Estimates, from a fitted model

Columns: ML-estimated bulk modulus K [GPa]; ML-estimated melting point [K]
Zn$_{0.89}$Be$_{0.11}$Te is 53, 1400
Si$_4$Rh is 146, 1300
P4/nmm NbZn$_2$In$_2$ is 90, 1100
Mn$_2$P$_5$ is 131, 1400
P$_4$H$_4$BrNO$_6$ is 18.3, 480
Be$_3$Sb$_{1.9}$Bi$_{0.1}$ is 67, 1300
As2KZn2 is 38.1, 1200
PdTb2SrO5 is 146, 2200
ZrTa2 is 143, 2400
Bi$_2$ZnSe$_4$ is 37.7, 1000
CuCa$_2$Si$_2$Br$_2$O$_6$ is 63, 1400
MnS2O7 is 39.9, 830
H$_{0.05}$CdP$_{1.8}$Sb$_{0.2}$ is 52, 940
Fm-3m SO is 10.1, 310
Cd9Hg2Se11 is 52, 1400
Be$_3$Al$_{1.98}$Cr$_{0.02}$Si$_6$O$_{18}$ is 177, 1900
Pm-3m Al$_{0.8}$Co$_{4.424}$Rh$_{1.896}$W$_{0.88}$ is 229, 1700
AlI is 17.5, 740
SrAs$_2$ is 41.6, 1300
Mn3Al4Ga2Co2O17 is 192, 1700
Co2Rh is 211, 1700
PrCsO$_2$ is 72, 1900
HfTe is 107, 2200
CsO$_3$ is 15.9, 570
MoN$_2$ is 333, 1900
GdPt3Se0.2625S0.0875 is 176, 2000
TiGe is 135, 1800
LiFeSi2S6 is 37.1, 1100
V$_2$Be$_2$O$_7$ is 52, 1100
Cu$_2$MgNa$_8$SiO$_9$ is 61, 1200
Ru$_2$Zr$_5$O$_7$ is 200, 2300
Ir7N3 is 350, 1900